formula  symmetry  case  theory  remark  result
CaLa2As2Te  P3m1  -  ML-r2SCAN+rVV10  -  effective mass of electrons 0.35 m_0
cubic AlP(100) with a monoclinic TiS3(001) overlayer  -  -  ML-r2SCAN+rVV10 with HSE06 band edges  -  valence band discontinuity ΔE_v (positive if higher in TiS3) -0.03 eV
a-Al0.72Ta0.21Si0.07O1.75  -  -  an ML model of a learned potential  -  volumetric mass density 4.23 g/cc
Y3MoW2N9  P4/mbm  -  ML-r2SCAN  -  orientation-averaged linear expansion coefficient α(300 K) 6.2 10⁻⁶/K
a-Ca0.66Te0.21Bi0.08Ba0.05O1.25  -  -  ML-r2SCAN+rVV10  a learned potential made the glass  volumetric mass density 4.42 g/cc
rhombohedral BeCdCu4Si2S8  No. 146  T = 300 K  ML-r2SCAN  -  phonon thermal conductivity of the isotopically pure crystal 3.7 W/m·K
single-layer ZrS3 contacted by Mo(110)  -  -  ML-r2SCAN+rVV10  -  energy per unit area to separate the interface into unrelaxed slabs 4.97 J/m²
cubic In3TaSe4  No. 217  Sn atom occupying an In lattice site  ML-HSE06  further charges may be stable  acceptor level (0/-1) above E_v 1.51 eV
cubic Cu3PtAl  No. 198  -  ML-r2SCAN  -  E_form -0.36 eV/atom
orthorhombic RaZrS3  No. 62  -  ML-r2SCAN+rVV10  -  κ_L (avg., isotopically pure, 300 K, r2SCAN-BTE) 1.64 W/m·K
CaSeO4  Pbcn  Ca migration by the vacancy mechanism, charge: 4, path: the easiest  ML-r2SCAN on a learned potential's paths  -  migration barrier 1.36 eV
amorphous Mg76Ta19Se5 oxide  -  -  ML-r2SCAN  a learned potential made the glass  predicted electronic gap counting tail states 3.78 eV